ML estimates (not first-principles results).

ML-r2SCAN+rVV10 run on triclinic AsI₂Li₅Se₄ (P1) finished: shear elastic modulus = 7.4 GPa